Predictions of a model fitted to DFT for known or invented materials (not calculations)

ML-HSE06+SOC run on junction between InGaAs (In fraction 0.875) and InAsP (P fraction 0.625) (substrate: InP(001)) (remark: this method failed a lab check) finished: valence-band edge of In0.875Ga0.125As above that of InAs0.375P0.625 = 0.3 eV
ML-HSE06+SOC run on junction between AlGaSb (Al fraction 0.1875) and InAlAs (In fraction 0.375) (substrate: In0.875Al0.125As(001)) (remark: this method failed a lab check) finished: valence-band edge of Al0.1875Ga0.8125Sb above that of In0.375Al0.625As = 0.8 eV
ML-HSE06+SOC run on junction between HgMgTe (Hg fraction 0.6875) and InSb (substrate: AlAs0.25Sb0.75(001)) (remark: this method failed a lab check) finished: valence-band edge of Hg0.6875Mg0.3125Te above that of InSb = -0.6 eV
ML-HSE06+SOC run on junction between ZnSe and ZnSTe (Te fraction 0.3125) (substrate: In0.25Al0.75P(110)) (remark: this method failed a lab check) finished: valence-band edge of ZnSe above that of ZnS0.6875Te0.3125 = -0.3 eV
ML-HSE06+SOC run on In0.25Ga0.75As/In0.3125Al0.6875As on In0.375Al0.625As(001) (remark: this method failed a lab check) finished: valence-band edge of In0.25Ga0.75As above that of In0.3125Al0.6875As = 0.4 eV
ML-HSE06+SOC run on junction between AlGaSb (Al fraction 0.3125) and In0.3125Ga0.6875As0.1875Sb0.8125 (substrate: GaSb(001)) (remark: this method failed a lab check) finished: valence-band edge of Al0.3125Ga0.6875Sb above that of In0.3125Ga0.6875As0.1875Sb0.8125 = -0.1 eV
ML-HSE06+SOC run on junction between MgS and Al0.5625Ga0.4375As0.875P0.125 (substrate: GaAs(001)) (remark: this method failed a lab check) finished: valence-band edge of MgS above that of Al0.5625Ga0.4375As0.875P0.125 = -2.3 eV
ML-HSE06+SOC run on Al0.125Ga0.875Sb/GaAs0.75Sb0.25 on GaSb(110) (remark: this method failed a lab check) finished: valence-band edge of Al0.125Ga0.875Sb above that of GaAs0.75Sb0.25 = 0.1 eV
ML-HSE06+SOC run on junction between In0.4375Al0.5625As0.5625Sb0.4375 and Al0.875Ga0.125As0.3125Sb0.6875 (substrate: GaSb(001)) (remark: this method failed a lab check) finished: valence-band edge of In0.4375Al0.5625As0.5625Sb0.4375 above that of Al0.875Ga0.125As0.3125Sb0.6875 = -0.1 eV
ML-HSE06+SOC run on junction between AlGaAs (Al fraction 0.1875) and AlN (substrate: InN(0001)) (remark: this method failed a lab check) finished: valence-band edge of Al0.1875Ga0.8125As above that of AlN = 1.3 eV
ML-HSE06+SOC run on junction between InGaAs (In fraction 0.25) and MgSe (substrate: GaAs(001)) (remark: this method failed a lab check) finished: valence-band edge of In0.25Ga0.75As above that of MgSe = 1.9 eV
ML-HSE06+SOC run on In0.75Ga0.25As0.9375P0.0625/Al0.0625Ga0.9375Sb on GaAs(001) (remark: this method failed a lab check) finished: valence-band edge of In0.75Ga0.25As0.9375P0.0625 above that of Al0.0625Ga0.9375Sb = -0.9 eV
ML-HSE06+SOC run on junction between InAs and MgSTe (Te fraction 0.4375) (substrate: GaSb(110)) (remark: this method failed a lab check) finished: valence-band edge of InAs above that of MgS0.5625Te0.4375 = 1.0 eV
ML-HSE06+SOC run on junction between AlAs and InAlSb (In fraction 0.125) (substrate: InAs(001)) (remark: this method failed a lab check) finished: valence-band edge of AlAs above that of In0.125Al0.875Sb = -0.6 eV
ML-HSE06+SOC run on junction between GaAs and ZnSTe (Te fraction 0.3125) (substrate: InP(001)) (remark: this method failed a lab check) finished: valence-band edge of GaAs above that of ZnS0.6875Te0.3125 = 0.5 eV
ML-HSE06+SOC run on junction between InGaP (In fraction 0.5) and ZnMgSe (Zn fraction 0.625) (substrate: In0.375Al0.625As(001)) (remark: this method failed a lab check) finished: valence-band edge of In0.5Ga0.5P above that of Zn0.625Mg0.375Se = 0.8 eV